Estimates for ideal, clean interfaces

compound & method & remark & separation work [J m⁻²] \\
\hline
WC-type zirconium monotelluride (10-11)/t-ZrO2(001) stack & ML-predicted r2SCAN+rVV10 & this method failed a lab check: work of separation & 1.53 \\
Fm-3m MgS(100) on I4/mcm BaTe2(101) & ML-predicted r2SCAN+rVV10 & - & 0.42 \\
Cmcm TaB(010) on R-3m Sr2NBr(0001) & ML-predicted r2SCAN+rVV10 & this method failed a lab check: work of separation & 0.91 \\
P63/mmc LaSeF(10-10) on P4/nmm BiOI(001) & ML-predicted r2SCAN+rVV10 & - & 0.16 \\
hexagonal ruthenium(10-10)/α-SeO2(100) stack & ML-predicted r2SCAN+rVV10 & this method failed a lab check: work of separation & 1.53 \\
cubic silicon(111)/B1 lithium fluoride (100) stack & ML-predicted r2SCAN+rVV10 & - & 0.41 \\
orthorhombic Sr2In2O5(100)/hexagonal KSnAs(10-10) stack & ML-predicted r2SCAN+rVV10 & - & 1.16 \\
P-6m2 WC(10-10) on Pm-3m ZrIr3(111) & ML-predicted r2SCAN+rVV10 & - & 4.92 \\